Estimates, from a fitted model

ML-estimated direct gap [eV]:
Cd3Te2Cl2 3.00
Si₀.₉₇Sn₀.₀₃ 1.70
Ge0.73Sn0.27S 1.45
AlSi6Te10 1.55
Ge0.99In0.01S 1.57
Al₅In₆GaAs₁₀P₂ 1.67
Eu3Rb2Ge2Se8 1.70
Rb2Mn3S4 2.67
AlAsSe3 1.88
PdW₃O₈ 1.21
Cd₃FeSbCl₂O₆ 2.95
Li₂EuSi₀.₉Ge₀.₁O₄ 2.77
Sn₀.₉₉In₀.₀₁S 1.29
LaDy0.95Er0.05S3 2.03
TaIrPb 2.01
CrAgTe₂ 0.36
CsBaPS₄ 3.86
(CH₃NH₃)₃Bi₂Br₉ 3.11
In₂Se₄Sn 1.48
Zn₃O 1.40
SbPO 2.12
NdNiH₃SeO₇ 4.85
FeRh₂O₄ 1.53
Ga₄GeO₄ 3.66
KYAl₂I₁₀ 3.44
Rb2CdSiSe4 3.26
MgP₂ 2.35
Ni(SiN)₃ 2.19
Cu₄ScSe₄ 1.12
Yb0.9Ho0.1F3 4.89
LuVBiIO₅ 2.58
Ir2Mg2O7 0.28